Machine-learning estimates, not calculations

According to ML-estimated HSE06, Nb on Zn's site next to interstitial vanadium (V, which isn't a vacancy) in wurtzite ZnO (P63mc) has a binding energy (positive if they attract) (Nb_Zn(+3) + vanadium_i(+3) → Nb_Zn–vanadium_i(+6)) of -2.83 eV.
At the ML-HSE06 level, a nearest-neighbor Be$_\text{La}$–Co$_\text{i}$ pair in hexagonal La$_{2}$O$_{3}$ (P$\bar{3}$m1) shows a binding energy (positive if they attract) (Be_La(-1) + Co_i(-1) → Be_La–Co_i(-2)) of 1.12 eV.
At the ML-HSE06 level, a nearest-neighbor C$_\text{N}$–S$_\text{N}$ pair in beta-Si$_{3}$N$_{4}$ (P6$_{3}$/m) shows a binding energy (positive if they attract) (C_N(+1) + S_N(+1) → C_N–S_N(+2)) of -0.28 eV.
At the ML-predicted HSE06 level, a nearest-neighbor Al$_\text{Hf}$–Mn$_\text{i}$ pair in HfO$_{2}$ (Pca2$_{1}$) shows a binding energy (positive if they attract) (Al_Hf(-1) + Mn_i(0) → Al_Hf–Mn_i(-1)) of 0.63 eV.
According to estimated HSE06, C on O's site next to Ti on Sn's site in rutile SnO2 (P42/mnm) has a binding energy (positive if they attract) (C_O(+6) + Ti_Sn(0) → C_O–Ti_Sn(+6)) of 1.15 eV.
At the estimated HSE06 level, a nearest-neighbor W$_\text{Hf}$–N$_\text{i}$ pair in HfZrO$_{4}$ (Pc) (alloy with ordered site occupancy) shows a binding energy (positive if they attract) (Fermi level at mid-gap) of 1.23 eV.
According to surrogate HSE06, a nearest-neighbor Li$_\text{Al}$–Be$_\text{i}$ pair in sapphire (Al$_{2}$O$_{3}$) has a binding energy (positive if they attract) (Fermi level at mid-gap) of 2.81 eV.
According to ML-estimated HSE06, a nearest-neighbor P$_\text{O}$–O$_\text{i}$ pair in m-ZrO$_{2}$ has a binding energy (positive if they attract) (P_O(+7) + O_i(0) → P_O–O_i(+7)) of 2.1 eV.
At the ML-HSE06 level, a cobalt interstitial complexed with a vanadium interstitial in c-Si shows a binding energy (positive if they attract) (between neutral defects) of 0.93 eV.
According to ML-predicted HSE06, a nearest-neighbor C$_\text{O}$–Mo$_\text{Y}$ pair in bixbyite Y$_{2}$O$_{3}$ has a binding energy (positive if they attract) (C_O(-1) + Mo_Y(+1) → C_O–Mo_Y(0)) of 2.11 eV.
At the ML-predicted HSE06 level, a nearest-neighbor Li$_\text{Zn}$–O$_\text{i}$ pair in ZnTe (F$\bar{4}$3m) shows a binding energy (positive if they attract) (Fermi level at mid-gap) of 0.32 eV.
According to surrogate HSE06, a nearest-neighbor I$_\text{O}$–H$_\text{i}$ pair in low quartz (SiO$_{2}$) has a binding energy (positive if they attract) (I_O(+1) + H_i(-1) → I_O–H_i(0)) of 2.45 eV.
At the ML-predicted HSE06 level, a nearest-neighbor Mg$_\text{Al}$–Sr$_\text{Al}$ pair in wurtzite AlN (P6$_{3}$mc) shows a binding energy (positive if they attract) (Mg_Al(-1) + Sr_Al(-1) → Mg_Al–Sr_Al(-2)) of -0.52 eV.
According to ML-estimated HSE06, a nearest-neighbor Nb$_\text{Ga}$–Ta$_\text{Ga}$ pair in zinc-blende GaAs has a binding energy (positive if they attract) (Nb_Ga(+1) + Ta_Ga(+1) → Nb_Ga–Ta_Ga(+2)) of 0.15 eV.
At the surrogate HSE06 level, a nearest-neighbor Y$_\text{Ga}$–Ni$_\text{i}$ pair in monoclinic Ga$_{2}$O$_{3}$ shows a binding energy (positive if they attract) (Fermi level at mid-gap) of 0.04 eV.
At the ML-HSE06 level, a nearest-neighbor Sn$_\text{Ga}$–K$_\text{i}$ pair in alpha-GaN shows a binding energy (positive if they attract) (Sn_Ga(+1) + K_i(+1) + 2 e⁻ → Sn_Ga–K_i(0)) of -0.23 eV.
At the ML-predicted HSE06 level, Hf on Zr's site next to Na on Si's site in ZrSiO4 (I41/amd) shows a binding energy (positive if they attract) (Hf_Zr(0) + Na_Si(-3) → Hf_Zr–Na_Si(-3)) of 0.24 eV.
At the ML-estimated HSE06 level, Be on C's site next to interstitial Na in C (Fd-3m) shows a binding energy (positive if they attract) (between neutral defects) of 6.55 eV.
According to surrogate HSE06, a nearest-neighbor N$_\text{O}$–Cr$_\text{i}$ pair in cuprite Cu$_{2}$O has a binding energy (positive if they attract) (N_O(-1) + Cr_i(+1) → N_O–Cr_i(0)) of 0.99 eV.
At the estimated HSE06 level, Na on Mg's site next to interstitial C in MgO (Fm-3m) shows a binding energy (positive if they attract) (between neutral defects) of 3.9 eV.
At the estimated HSE06 level, a nearest-neighbor P$_\text{Si}$–N$_\text{i}$ pair in 3C-SiC shows a binding energy (positive if they attract) (P_Si(+1) + N_i(0) → P_Si–N_i(+1)) of 0.41 eV.
According to ML-HSE06, a nearest-neighbor C$_\text{O}$–N$_\text{O}$ pair in α-quartz GeO$_{2}$ (P3$_{1}$21) has a binding energy (positive if they attract) (C_O(+2) + N_O(+1) → C_O–N_O(+3)) of 2.36 eV.
According to surrogate HSE06, a nearest-neighbor V$_\text{Ge}$–Na$_\text{i}$ pair in Ge-I has a binding energy (positive if they attract) (between neutral defects) of 1.3 eV.
At the surrogate HSE06 level, Y on Al's site next to interstitial Na in rhombohedral LaAlO3 (R-3c) shows a binding energy (positive if they attract) (Fermi level at the valence band's top) of 0.07 eV.
At the ML-HSE06 level, a nearest-neighbor Cl$_\text{N}$–H$_\text{i}$ pair in h-BN shows a binding energy (positive if they attract) (Fermi level at the valence band's top) of -1.49 eV.
At the ML-predicted HSE06 level, a nearest-neighbor Fe$_\text{Ti}$–Fe$_\text{i}$ pair in rutile TiO$_{2}$ (P4$_{2}$/mnm) shows a binding energy (positive if they attract) (Fe_Ti(-1) + Fe_i(+3) → Fe_Ti–Fe_i(+2)) of 0.64 eV.
According to surrogate HSE06, As on W's site next to Mg on W's site in 2H-WSe2 (P63/mmc) has a binding energy (positive if they attract) (between neutral defects) of 0.67 eV.
At the ML-predicted HSE06 level, a nearest-neighbor Fe$_\text{Al}$–C$_\text{i}$ pair in zinc-blende AlAs (F$\bar{4}$3m) shows a binding energy (positive if they attract) (between neutral defects) of 0.74 eV.
At the surrogate HSE06 level, Be on Ga's site next to a vacancy of Ga in zinc-blende GaP (F-43m) shows a binding energy (positive if they attract) (Be_Ga(-1) + v_Ga(0) + h⁺ → Be_Ga–v_Ga(0)) of 0.8 eV.
At the ML-estimated HSE06 level, Ti on Sc's site next to W on Sc's site in cubic Sc2O3 (Ia-3) shows a binding energy (positive if they attract) (Ti_Sc(+1) + W_Sc(+1) → Ti_Sc–W_Sc(+2)) of -0.05 eV.
According to ML-HSE06, a nearest-neighbor F$_\text{O}$–P$_\text{Ti}$ pair in tetragonal SrTiO$_{3}$ (I4/mcm) has a binding energy (positive if they attract) (F_O(+1) + P_Ti(-1) → F_O–P_Ti(0)) of 0.09 eV.
At the estimated HSE06 level, a nearest-neighbor V$_\text{Ga}$–Na$_\text{i}$ pair in cubic GaSb shows a binding energy (positive if they attract) (Fermi level at mid-gap) of 1.08 eV.